ML-r2SCAN predicts that CuRh₂Zn₃Zr₃ (P6̄2m, #189) has an intensity reflection coefficient at 650 nm of 55.3 %.
ML-r2SCAN gives AlBCu (P3m1, #156) an intensity reflection coefficient at 650 nm of 51.3 %.
ML-r2SCAN gives TiSe (titanium monoselenide) (P6₃/mmc, #194) an intensity reflection coefficient at 650 nm of 47.9 %.
ML-r2SCAN predicts that CuIrZn₂ (P4/mmm, #123) has an intensity reflection coefficient at 650 nm of 56.0 %.
ML-r2SCAN gives Ti2GaSe3 (Ibca) an intensity reflection coefficient at 650 nm of 42.2 %.
ML-r²SCAN+rVV10 predicts that Hf₉N₈TeZr₂ (Cmc2₁, #36) has an intensity reflection coefficient at 650 nm of 58.6 %.
ML-r2SCAN gives AlCr₂Mg₈ (P2/c, #13) an intensity reflection coefficient at 650 nm of 72.2 %.
ML-r2SCAN predicts that BPCa (P4/nmm) has an intensity reflection coefficient at 650 nm of 37.3 %.